Estimated by a model fitted to DFT

Q: What does surrogate r2SCAN+rVV10 give for hexagonal boron nitride (0001) on a RbHoO2 (0001) substrate?
A: The ideal work of separation (W_sep) is 0.2 J/m^2.

Q: What does surrogate r2SCAN+rVV10 give for P63/mmc Ti(10-10) on Pm-3m LaCd(100)?
A: The ideal work of separation (W_sep) is 2.58 J/m^2.

Q: What does surrogate r2SCAN+rVV10 give for zirconium disilicide (010) on a dysprosium (10-11) substrate?
A: The ideal work of separation (W_sep) is 3.35 J/m^2.

Task: estimate the surrogate r2SCAN+rVV10 result for aluminum (111) on a V3Sb (100) substrate.
Answer: ideal work of separation (W_sep) 3.14 J/m^2

Task: estimate the surrogate r2SCAN+rVV10 result for niobium-tin (111) on a silver (111) substrate.
Answer: ideal work of separation (W_sep) 2.38 J/m^2

Task: estimate the surrogate r2SCAN+rVV10 result for KNdS2 (0001) on a cubic strontium zirconate (100) substrate.
Answer: ideal work of separation (W_sep) 0.55 J/m^2

Q: What does surrogate r2SCAN+rVV10 give for magnesium fluoride (110) on an AlInAs2 (100) [zincblende (110)] substrate?
A: The ideal work of separation (W_sep) is 0.41 J/m^2.

Q: What does surrogate r2SCAN+rVV10 give for silicon (100) on a potassium fluoride (100) substrate?
A: The ideal work of separation (W_sep) is 0.35 J/m^2.

Task: estimate the surrogate r2SCAN+rVV10 result for ZrIr3 (100) on an osmium (10-11) substrate.
Answer: ideal work of separation (W_sep) 6.03 J/m^2

Task: estimate the surrogate r2SCAN+rVV10 result for ruthenium diselenide (100) on a chromium nitride (100) substrate.
Answer: ideal work of separation (W_sep) 0.97 J/m^2

Task: estimate the surrogate r2SCAN+rVV10 result for cubic cadmium sulfide (100) on a rhodium(III) sulfide (100) substrate.
Answer: ideal work of separation (W_sep) 1.12 J/m^2

Q: What does surrogate r2SCAN+rVV10 give for Fm-3m Co2FeAl(111) on R-3m PdCoO2(01-12)?
A: The ideal work of separation (W_sep) is 2.66 J/m^2.

Q: What does surrogate r2SCAN+rVV10 give for scandium trialuminide (110) on a potassium trisulfide (100) substrate (remark: this method failed a lab check: work of separation)?
A: The ideal work of separation (W_sep) is 1.84 J/m^2.

Task: estimate the surrogate r2SCAN+rVV10 result for the V-ended vanadium aluminum carbide (0001)–Cu3Au (111) interface (remark: this method has passed no lab check, and failed one on pairs that react).
Answer: separation work 4.08 J/m^2

Q: What does surrogate r2SCAN+rVV10 give for P4132 Nb3Al2C(110) on Fd-3m LaNi2(110)?
A: The ideal work of separation (W_sep) is 3.6 J/m^2.

Task: estimate the surrogate r2SCAN+rVV10 result for silver (111) on a tetragonal yttrium disilicide (001) substrate.
Answer: ideal work of separation (W_sep) 1.87 J/m^2

Q: What does surrogate r2SCAN+rVV10 give for calcium oxide (100) on a neodymium aluminate (01-12) substrate?
A: The ideal work of separation (W_sep) is 1 J/m^2.

Task: estimate the surrogate r2SCAN+rVV10 result for Fd-3m LaMg2(100) on I4/mmm VNi3(001).
Answer: ideal work of separation (W_sep) 2.95 J/m^2

Q: What does surrogate r2SCAN+rVV10 give for TbMg (100) on a titanium disilicide (010) (Cmcm) substrate?
A: The ideal work of separation (W_sep) is 3.17 J/m^2.

Task: estimate the surrogate r2SCAN+rVV10 result for titanium (0001) on a titanium aluminum carbide 312 (0001) substrate.
Answer: ideal work of separation (W_sep) 4.38 J/m^2

Task: estimate the surrogate r2SCAN+rVV10 result for tantalum dioxide (100) on a Zn2PN3 (100) substrate (remark: this method failed a lab check: work of separation).
Answer: ideal work of separation (W_sep) 0.83 J/m^2

Q: What does surrogate r2SCAN+rVV10 give for SrTiN2 (001) on a hafnium triselenide (001) substrate?
A: The ideal work of separation (W_sep) is 0.81 J/m^2.

Q: What does surrogate r2SCAN+rVV10 give for P63/mcm Ti5Si3(10-10) on R-3 ZnSnF6(01-12) (remark: this method failed a lab check: work of separation)?
A: The ideal work of separation (W_sep) is 3.6 J/m^2.

Task: estimate the surrogate r2SCAN+rVV10 result for zinc-blende boron nitride (110) on a beryllium sulfide (110) substrate.
Answer: ideal work of separation (W_sep) 1.19 J/m^2